Values estimated by a neural network for real and hypothetical materials (not first-principles results).

formula & method & interface dipole potential step ΔV [eV] \\
\hline
AlAs(111)A deposited on WS$_{2}$(0001) & ML-r²SCAN+rVV10 & 0.16 \\
RbAu(100) deposited on CaWO$_{4}$(101), fit 3 & ML-r²SCAN+rVV10 & 0.28 \\
I-42d CdSnP2(100) on Pm-3m Na3OCl(100) & ML-r²SCAN+rVV10 & 1.93 \\
RuP$_{2}$(010) deposited on InP(110) & ML-r²SCAN+rVV10 & 0.41 \\
TiO$_{2}$(101) (P4$_{2}$/mnm) deposited on InSe(0001) (P6$_{3}$/mmc) & ML-r²SCAN+rVV10 & 0.10 \\
Ta(100) deposited on Ba$_{2}$SnO$_{4}$(001), fit 2 & ML-r²SCAN+rVV10 & 3.36 \\
Pm-3m NdZn(110) on F-43m ZnTe(111)B, fit 2 & ML-r²SCAN+rVV10 & -1.21 \\
C2/m As2Te3(100) on Fm-3m NaBr(100) & ML-r²SCAN+rVV10 & 0.05 \\
ε-GaSe(0001) deposited on BaGeF$_{6}$(10$\bar{1}$0) & ML-r²SCAN+rVV10 & -0.02 \\
NaTmS$_{2}$(0001) deposited on AgGaS$_{2}$(101) & ML-r²SCAN+rVV10 & -2.08 \\
LaOF(100) deposited on Gd$_{2}$Ti$_{2}$O$_{7}$(110) & ML-r²SCAN+rVV10 & -0.81 \\
AgI(110) deposited on NaMgAs(001) & ML-r²SCAN+rVV10 & 1.94 \\
BaMg$_{2}$As$_{2}$(0001) deposited on ZnF$_{2}$(110), fit 4 & ML-r²SCAN+rVV10 & -1.27 \\
Mo(110) deposited on Ca$_{2}$ZnN$_{2}$(001) & ML-r²SCAN+rVV10 & 2.93 \\
Bi$_{2}$In$_{4}$S$_{9}$(001) deposited on BaO(100) & ML-r²SCAN+rVV10 & 2.42 \\
Pmn21 Ag3AsS4(010) on Immm Na2PtO2(001) & ML-r²SCAN+rVV10 & 2.06 \\